Machine-learning estimates for known or invented materials:

amorphous Si67N33 at 2.246 g/cm³
functional: ML-r²SCAN+rVV10
remark: a learned potential made the glass
Young's modulus: 128 GPa